Machine-learning estimates, not calculations

crystal & functional & remark & work of separation [J m⁻²] \\
\hline
MoTe$_{2}$ (0001) [P6$_{3}$/mmc] with a LaCu$_{2}$ (10$\bar{1}$0) [P6/mmm] overlayer & estimated r²SCAN+rVV10 & this method failed a lab check: work of separation & 1.03 \\
ScB$_{2}$ (10$\bar{1}$1) [P6/mmm] with a HfB$_{2}$ (10$\bar{1}$1) [P6/mmm] overlayer & estimated r²SCAN+rVV10 & - & 6.09 \\
TbTe (100) [Fm$\bar{3}$m] with a Cd (10$\bar{1}$1) [P6$_{3}$/mmc] overlayer & estimated r²SCAN+rVV10 & - & 0.93 \\
ZnO (10$\bar{1}$0) [P6$_{3}$mc] with a Ti$_{6}$Ge$_{5}$ (010) [Ibam] overlayer & estimated r²SCAN+rVV10 & this method failed a lab check: work of separation & 1.87 \\
RuSi (100) [P2$_{1}$3] with a PtAl (100) [P2$_{1}$3] overlayer & estimated r²SCAN+rVV10 & this method failed a lab check: work of separation & 3.53 \\
ZrSiS (001) [P4/nmm] with a LuRh$_{2}$ (100) [Fd$\bar{3}$m] overlayer & estimated r²SCAN+rVV10 & - & 1.94 \\
Pd$_{2}$Si (10$\bar{1}$0) [P$\bar{6}$2m] with a LiPb (11$\bar{2}$0) [R$\bar{3}$m] overlayer & estimated r²SCAN+rVV10 & - & 1.83 \\
TaO$_{2}$ (100) [P4$_{2}$/mnm] with a FeCo (110) [Pm$\bar{3}$m] overlayer & estimated r²SCAN+rVV10 & - & 2.09 \\
La$_{2}$SiO$_{5}$ (100) [P2$_{1}$/c] with a MoO$_{3}$ (100) [Pnma] overlayer & estimated r²SCAN+rVV10 & - & 0.49 \\
FeP$_{2}$ (101) [Pnnm] with a BaHfN$_{2}$ (001) [P4/nmm] overlayer & estimated r²SCAN+rVV10 & - & 1.18 \\
Sb$_{2}$Se$_{3}$ (100) [Pnma] with a ScS (100) [Fm$\bar{3}$m] overlayer & estimated r²SCAN+rVV10 & this method failed a lab check: work of separation & 0.72 \\
Cmc21 Sr2Nb2O7(010) on Fd-3m ZnCr2O4(110) & estimated r²SCAN+rVV10 & - & 1.19 \\